Estimates for ideal, clean interfaces

When P4/mmm TaRu(101) on P42/mnm Ti2N(210) is calculated with estimated r²SCAN+rVV10, the work of interfacial separation is 4.1 J/m2.

When a Zn(0001)/NiTiO₃(10-11) junction is calculated with estimated r²SCAN+rVV10 (remark: this method failed a lab check: work of separation), the work of interfacial separation is 1.07 J/m2.